Predictions of a model fitted to DFT:

ML-r2SCAN+rVV10 predicts that KLaO₂(101̄4) (R3̄m) with a Si₃N₄(101̄0) (P31c) overlayer, fit 2 has a shortest nearest-neighbour distance across the interface of 1.62 Å.
ML-r2SCAN+rVV10 predicts that ScPdSb(100) (F4̄3m) with a Sr₃BiN(110) (Pm3̄m) overlayer has a shortest nearest-neighbour distance across the interface of 2.16 Å.
ML-r2SCAN+rVV10 predicts that Fm-3m Cs2PbCl6(100) on Fddd TiSi2(111), fit 2 has a shortest nearest-neighbour distance across the interface of 2.14 Å.
ML-r2SCAN+rVV10 predicts that Ba₃MgNb₂O₉(011̄1) (P3̄m1) with a BN(0001) (P6₃/mmc) overlayer has a shortest nearest-neighbour distance across the interface of 2.38 Å.
ML-r2SCAN+rVV10 gives SrNb₂O₆(010) (P2₁/c) with a Mg₂Si(110) (Fm3̄m) overlayer a shortest nearest-neighbour distance across the interface of 1.96 Å.
ML-r2SCAN+rVV10 gives Im-3m Na(100) on P4/mmm TiAl(110) a shortest nearest-neighbour distance across the interface of 3.00 Å.
ML-r2SCAN+rVV10 predicts that Ag₂SO₄(001) (Fddd) with a CaF₂(110) (Fm3̄m) overlayer has a shortest nearest-neighbour distance across the interface of 2.30 Å.
ML-r2SCAN+rVV10 gives R-3 ZnPtF6(01-12) on F-43m AlP(110), fit 2 a shortest nearest-neighbour distance across the interface of 1.68 Å.
ML-r2SCAN+rVV10 predicts that I41/amd Sn(101) on P-3m1 BaMg2P2(0001) has a shortest nearest-neighbour distance across the interface of 2.73 Å.
ML-r2SCAN+rVV10 predicts that C2/c SrAl4O7(100) on R-3m PtCoO2(0001) has a shortest nearest-neighbour distance across the interface of 2.01 Å.
ML-r2SCAN+rVV10 predicts that 4H SiC(11-20) on Fm-3m CsF(100) has a shortest nearest-neighbour distance across the interface of 1.64 Å.
ML-r2SCAN+rVV10 gives CaCN₂(011̄2) (R3̄m) with an YN(100) (Fm3̄m) overlayer a shortest nearest-neighbour distance across the interface of 2.55 Å.
ML-r2SCAN+rVV10 predicts that R-3m RbPrSe2(10-14) on P42/mnm GeO2(100) has a shortest nearest-neighbour distance across the interface of 2.45 Å.
ML-r2SCAN+rVV10 predicts that P-31m Ta2N(11-2-1) on P42/mnm TiO2(110), fit 2 has a shortest nearest-neighbour distance across the interface of 1.98 Å.
ML-r2SCAN+rVV10 predicts that Ba₂SnO₄(001) (I4/mmm) with a HgF₂(111) (Fm3̄m) overlayer has a shortest nearest-neighbour distance across the interface of 2.39 Å.
ML-r2SCAN+rVV10 gives BaSrTi₂O₆(100) (I4mm) [perovskite (110)] with a LaGa₂(101̄1) (P6/mmm) overlayer a shortest nearest-neighbour distance across the interface of 2.10 Å.
ML-r2SCAN+rVV10 gives Im-3m Mo(111) on I-4 BPO4(100) a shortest nearest-neighbour distance across the interface of 2.09 Å.
ML-r2SCAN+rVV10 predicts that Cu(111) (Fm3̄m) with a Nb₃Te₄(101̄0) (P6₃/m) overlayer has a shortest nearest-neighbour distance across the interface of 2.51 Å.
ML-r2SCAN+rVV10 predicts that F-43m CdS(110) on P63/mmc MoTe2(0001), fit 2 has a shortest nearest-neighbour distance across the interface of 3.50 Å.
ML-r2SCAN+rVV10 gives SrTiO₃(110) (Pm3̄m) with a W₅Si₃(110) (I4/mcm) overlayer a shortest nearest-neighbour distance across the interface of 1.88 Å.
ML-r2SCAN+rVV10 gives CaMg₂N₂(0001) (P3̄m1) with a Mg₄Nb₂O₉(0001) (P3̄c1) overlayer a shortest nearest-neighbour distance across the interface of 2.00 Å.
ML-r2SCAN+rVV10 gives V₂AlC(0001) (P6₃/mmc) with a Co₂FeAl(110) (Fm3̄m) overlayer a shortest nearest-neighbour distance across the interface of 2.39 Å.
ML-r2SCAN+rVV10 gives Ag₂BaS₂(0001) (P3̄m1) with a V₃Sb(111) (Pm3̄n) overlayer a shortest nearest-neighbour distance across the interface of 2.36 Å.
ML-r2SCAN+rVV10 predicts that Fm-3m CaF2(110) on P-3m1 SrMg2As2(0001), fit 2 has a shortest nearest-neighbour distance across the interface of 1.99 Å.